# Learned estimates of DFT results for materials that may not exist (not first-principles results)

hexagonal Ca-Mn-Fe compound Ca₃MnFe₃ (P6₃/m) by ML-r²SCAN => vt 2.43 km/s
Sr2Al2S5 (Ima2) by ML-r²SCAN => average LO phonon energy 35.1 meV
rhombohedral Ba₃Mg₄Cu₁₁Rh₂Au (R-3m) by ML-r²SCAN => average imaginary part of the interband relative permittivity (800–2500 nm) 39.2
monoclinic gadolinium hafnium tantalum oxide (GdHfTaO₆) (C2) by ML-r²SCAN => spontaneous magnetization 0.177 T
monoclinic barium tin phosphide (Ba₃Sn₂P₄) (P2₁/c) by ML-r2SCAN+rVV10 => predicted dE_g^dir/d ln V 1.57 eV
tetragonal strontium gallium aluminum germanide (Sr₂Ga₄AlGe₃) (P-4m2) by ML-r²SCAN => imaginary dielectric function ε2 (interband only) at 1.5 eV 22.8
tetragonal Zr-Mo-Pt compound Zr₂MoPt (P4/mmm) by ML-r²SCAN => tensile modulus 146 GPa
Mn6GePo4 (I4/mmm) by ML-r2SCAN+rVV10 => maximum local moment m_max 4.2 Bohr magnetons